Note: every value here is a machine-learned estimate of the named method's result; none was calculated or measured. Some random noise has been added.

The predicted relaxed work of separation (impurity left on the energetically preferred surface) for MgGa₂O₄(001) (spinel type) covered first with nitrogen at an areal density of 2.9 nm^-2 and then with Au(001) (remark: not checked against measurements), using surrogate r2SCAN meta-GGA, is 0.5 J m⁻².
We report the surrogate r2SCAN meta-GGA relaxed work of separation for Sn(100) on W-terminated WC(0001) (tungsten carbide type) with chlorine at an areal density of 5.7 nm^-2 between them (remark: not checked against measurements) as about 0.4 J m⁻².
The table lists the surrogate r²SCAN+rVV10 relaxed interfacial work of separation for the Ba(110)/MgSiN₂(100) (β-NaFeO2 type) interface with hydrogen at an areal density of 8.3 nm^-2 (remark: this method failed its lab check) as about 1.5 J m⁻².
Turning to Pb(111) deposited over sulfur at an areal density of 7.7 nm^-2 on B-terminated ZrB₂(0001) (aluminium diboride type) (remark: not checked against measurements), the surrogate r2SCAN meta-GGA relaxed work of adhesion amounts to about 0.58 J m⁻².
Property: relaxed adhesion energy (work per area to split the interface, minimized over which surface keeps the impurity); system: Zn(0001) bonded to TaB(111) (CrB type) with sulfur at a dose of 2.5e14 cm^-2 in between (remark: this method has passed no lab check, and failed one on pairs that react); surrogate r²SCAN+rVV10 value: 1.6 J m⁻².
Estimated work of separation (relaxed, with the impurity staying on whichever surface gives the lower energy) for Ir(111) bonded to Al-terminated Ti₃AlC₂(0001) (312 MAX type) with boron at a coverage of 0.67 ML in between (remark: this method has passed no lab check, and failed one on pairs that react) (surrogate r²SCAN+rVV10): 3.30 J m⁻².
